CuBTeO datasheet
ML-estimated κ_L (typ.): 4.74 W/(m K)
In the case of Sr0.91Yb0.1Er0.015F2.09, the room-temperature ML-estimated thermal conductivity is 3.2 W/(m K).